ML estimates (not calculations)

When BiTiNbO6 in P-1 is calculated with ML-r2SCAN shifted to the HSE06 gap, the estimated absorption onset energy minus bandgap is 0.290 eV.
We ran ML-r2SCAN shifted to the HSE06 gap on W₆CaO₁₂ in R3̄ and found that its estimated absorption onset energy minus bandgap is 0.033 eV.